ML estimates for real and hypothetical materials.

With ML-r²SCAN+rVV10, we obtain for amorphous Na$_{18}$Se$_{52}$Sn$_{14}$Zn$_{16}$ (remark: a learned potential made the glass) a formation energy of -0.6 eV/atom.
With ML-r²SCAN+rVV10 with HSE06 band edges, we obtain for single-layer ZrS$_{2}$/Tl(0001) (remark: this method failed a lab check) an electron barrier of 0.3 eV.
Calculations on the Cd$_{0.25}$Mg$_{0.75}$S$_{0.875}$Se$_{0.125}$/Ga$_{0.25}$Al$_{0.75}$As heterojunction on GaAs(110) with ML-HSE06 with spin–orbit coupling (remark: this method failed a lab check) yield a hole barrier from the first layer into the second of -1.8 eV.
With ML-r²SCAN with HSE06 band edges, we obtain for a cobalt atom occupying a magnesium lattice site in Cs$_{2}$MgH$_{4}$ [I4/mmm] (remark: further charges may be stable) a transition level above valence band (0/-1) of 3.3 eV.
With ML-DFT-r2SCAN, we obtain for SrZn3GeN4 [I4mm] an electronic permittivity of 6.2.
Calculations on amorphous Si3Se45Ge52 with ML-r²SCAN+rVV10 (remark: a learned potential made the glass) yield a density of 4.7 g/cm³.
Calculations on Ti in dilute solid solution in Sc [P6$_{3}$/mmc] with ML-DFT-r2SCAN yield a heat of solution from its element of 0.5 eV.
With ML-r²SCAN+rVV10, we obtain for CaBi2SnO6 [Amm2] a shear modulus of 41 GPa.
With ML-r²SCAN+rVV10, we obtain for LaAsS [P4mm] a bulk modulus of 79 GPa.
With ML-r²SCAN+rVV10, we obtain for Ca$_{3}$Ti$_{2}$Al$_{2}$As$_{13}$ [Cm] a plasma frequency of 2.3 eV.
Calculations on the (201) surface of Fe3Pt4Cu [P4/mmm] with ML-RPBE yield an adsorption energy of H by RPBE of -0.4 eV.
With ML-r²SCAN+rVV10, we obtain for HgIn(01$\bar{1}$2) [R$\bar{3}$m] on HfO$_{2}$(110) [Fm$\bar{3}$m] (remark: this method failed a lab check) a work of separation of 0.8 J/m².
With ML-RPBE, we obtain for a (110) slab of Zr$_{2}$CoGa [F$\bar{4}$3m] an adsorption energy of O by RPBE of -2.6 eV.
With ML-r²SCAN with HSE06 band edges, we obtain for CuAl2 on AlN(10-10) (remark: this method failed a lab check) an electron barrier of 2.5 eV.
With ML-DFT-HSE06, we obtain for Cl on O's site in RbPTeO5 [P-1] (remark: further charges may be stable) a transition level above valence band (+1/0) of 3.4 eV.
Calculations on the (0001) surface of In2RhAs3O12 [P63/m] with ML-DFT-r2SCAN yield an ionization energy of 6.1 eV.